1. triclinic C₁₈H₂₈N₂Si₂ [No. 2]: ML-r2SCAN hole mass 6.4 m_e
2. Hg₃AsSe₄I in bilayer form: ML-r2SCAN+rVV10 (remark: this method failed a lab check) work of separation 0.314 J/m²
3. orthorhombic barium metavanadate [No. 62], (0 0 1) facet, from the bulk band edges: ML-HSE06 ionization energy 7.95 eV
4. BiYO3 [Pnma], Bi and Y on each other's sites, charge: 0: ML-r2SCAN energy to exchange two nearby atoms 0.97 eV